1. Th3Sb3Te2Se4N3 in P21/m, No. 11: ML-HSE06 predicted band gap 0.83 eV
2. AgY2AlS4 in I-42m, No. 121, neutral yttrium monovacancy (V_Y), yttrium-rich environment: ML-r2SCAN formation energy 2.66 eV
3. β-AlIn0.25Ga0.75O3/β-Al1.5Ga0.5O3 interface, coherently strained to (010)-oriented β-Ga2O3: an ML model of a dielectric-dependent hybrid with spin–orbit coupling (remark: this method failed a lab check) electron barrier from the first layer into the second 0.85 eV
4. Ca3Ga2As2Te2 in R-3m: ML-HSE06 predicted band gap 0.69 eV
5. film of Nb3Si on a-HfSiO4: ML-r2SCAN (remark: a learned potential made the glass) unrelaxed work of separation 1.56 J/m²
6. melt-quenched amorphous Hf0.5Zr0.36La0.14Ox: ML-r2SCAN+rVV10 (remark: a learned potential made the glass) Young's modulus 132 GPa
7. film of crystalline Nb3Hf on a-Al2O3, with 2 interfacial O atoms per nm²: ML-r2SCAN (remark: a learned potential made the glass; this method failed a lab check) effective work function 3.83 eV
8. In0.3125Ga0.6875As0.125Sb0.875/In0.4375Al0.5625Sb on GaSb(001): ML-HSE06 with spin–orbit coupling (remark: this method failed a lab check) electron barrier from the first layer into the second 0.68 eV
9. Ho4Hf2MgNiO12 in P21212, No. 18: ML-r2SCAN, with HSE06's ε∞ static dielectric constant 17.2
10. amorphous Ge31Si14Se41S14: ML-r2SCAN+D3 (remark: a learned potential made the glass) predicted gap without tail states 1.78 eV
11. melt-quenched amorphous Nb–As–Te–Se (5 at.% Nb, 15 at.% As, 37 at.% Te and 43 at.% Se): ML-r2SCAN with HSE06's shift (remark: a learned potential made the glass; this method failed a lab check) predicted Tauc gap 0.87 eV
12. RhMoVO6 in P-31c, No. 163: ML-r2SCAN formation energy -1.90 eV/atom